Surrogate-model predictions

4H-silicon carbide, F-Au pair (F_C–Au_C) by surrogate HSE06 -> binding energy (positive = bound) for Au_C[2−] + F_C[+] -> (Au_C–F_C)[−] 2.38 eV
garnet Y3Al5O12 (space group Ia-3d, No. 230), Be diffusing interstitially, +2 charge state by estimated r²SCAN -> migration barrier 0.9 eV
β-gallia (space group C2/m, No. 12), Bi diffusing interstitially, +1 charge state by surrogate HSE06 -> migration barrier 0.94 eV
monoclinic zirconium oxide, P-F pair (P_O–F_O) by ML-estimated HSE06 (remark: shallow levels aren't counted) -> acceptor ionization energy (0/−) 5.2 eV
hexagonal gallium(III) nitride, Si-I pair (Si_Ga–I_N) by surrogate HSE06 (remark: shallow levels aren't counted) -> (3+/+) charge transition level above the VBM 2.22 eV
2H-molybdenum(IV) sulfide (space group P6_3/mmc, No. 194), Co-C pair (Co_i–C_i) by ML-HSE06 (remark: shallow levels aren't counted) -> acceptor ionization energy (0/−) 1.1 eV
cubic yttrium(III) oxide, S-Ba pair (S_O–Ba_Y) by ML-estimated HSE06 -> binding energy (positive = bound) for Ba_Y[−] + S_O[4+] -> (Ba_Y–S_O)[3+] 2.01 eV
cubic zinc(II) selenide, Be-P pair (Be_i–P_Se) by ML-predicted HSE06 -> binding energy (positive = bound) for E_F at the VBM 0.96 eV
CuAu-I ordered In0.5Ga0.5As (space group P-4m2, No. 115), Y-Sn pair (Y_Ga–Sn_In), ordered alloy by ML-estimated HSE06 -> binding energy (positive = bound) for neutral defects 0.02 eV
rock-salt magnesia (space group Fm-3m, No. 225), Cl diffusing interstitially, -1 charge state by estimated r²SCAN -> migration barrier 1.44 eV
alpha-SnO (space group P4/nmm), W on Sn's site next to interstitial K by estimated HSE06 (remark: shallow levels aren't counted) -> (3+/+) charge transition level above the VBM 0.25 eV
TaC (space group Fm-3m), Mg migration by the vacancy mechanism, rock-salt, on Ta's site, paired with a vacancy of Ta by ML-predicted r²SCAN -> migration barrier 4.59 eV
2H-tungsten disulphide, Si-O pair (Si_W–O_S) by surrogate HSE06 -> binding energy (positive = bound) for E_F at the VBM 0.2 eV
alpha-quartz silicon dioxide, Te-Ba pair (Te_O–Ba_Si) by estimated HSE06 (remark: shallow levels aren't counted) -> (2+/+) charge transition level above the VBM 1.38 eV
diamond-cubic Ge (space group Fd-3m), F on Ge's site next to interstitial N by ML-predicted HSE06 -> binding energy (positive = bound) for neutral defects 2.38 eV
tetragonal strontium titanium oxide (space group I4/mcm, No. 140), Ni diffusing interstitially, +2 charge state by ML-estimated r²SCAN -> migration barrier 1.97 eV